Estimates for ideal, clean interfaces

I4/mcm Ta2Ni(110) on top of R3c Ag3AsS3(11-20)
functional: surrogate r²SCAN+rVV10
remark: this method failed a lab check: work of separation
W_sep: 3.16 J/m2

P6/mmm YSi2(11-20) on top of P6422 TaSi2(0001)
functional: surrogate r²SCAN+rVV10
W_sep: 2.66 J/m2

I4/m Nb21S8(100) on top of Fm-3m DyH2(111)
functional: surrogate r²SCAN+rVV10
W_sep: 1.87 J/m2

Fm-3m Cs2TeCl6(110) on top of F-43m BN(100)
functional: surrogate r²SCAN+rVV10
W_sep: 0.29 J/m2

P4/mmm TiAl(110) on top of Fm-3m Ba2MgWO6(100)
functional: surrogate r²SCAN+rVV10
remark: this method failed a lab check: work of separation
W_sep: 2.63 J/m2

R-3m Bi4Se3(0001) on top of R-3m TlBiS2(0001)
functional: surrogate r²SCAN+rVV10
remark: this method failed a lab check: work of separation
W_sep: 0.29 J/m2

Pm-3m TbMg(100) on top of P4mm BaTiO3(110)
functional: surrogate r²SCAN+rVV10
remark: this method failed a lab check: work of separation
W_sep: 2.45 J/m2

P63mc Ru7B3(0001) on top of Fm-3m HfO2(111)
functional: surrogate r²SCAN+rVV10
remark: this method failed a lab check: work of separation
W_sep: 1.94 J/m2

P42/n Zr3Si(100) on Cmcm InI(010)
functional: surrogate r²SCAN+rVV10
remark: this method failed a lab check: work of separation
W_sep: 1.6 J/m2

Im-3m Nb(110) on top of P4mm PbTiO3(100)
functional: surrogate r²SCAN+rVV10
remark: this method failed a lab check: work of separation
W_sep: 2.51 J/m2

Li(110) on Sn-ended SrSnO3(010) (orthorhombic perovskite structure)
functional: surrogate r²SCAN+rVV10
remark: this method failed a lab check: a work of adhesion's change between two substrates
W_sep: 3.09 J/m2

P63/mmc BN(0001) on top of R-3m La2GeI2(0001)
functional: surrogate r²SCAN+rVV10
W_sep: 0.23 J/m2

Im-3m Cs(110) on top of Cmcm YSi(010)
functional: surrogate r²SCAN+rVV10
W_sep: 0.38 J/m2

P63/mmc Mg(10-10) on top of Pm-3m ZrRu(100)
functional: surrogate r²SCAN+rVV10
W_sep: 3.52 J/m2

Pm-3m PrB6(111) on top of Fd-3m MgAl2O4(111)
functional: surrogate r²SCAN+rVV10
remark: this method failed a lab check: work of separation
W_sep: 2.07 J/m2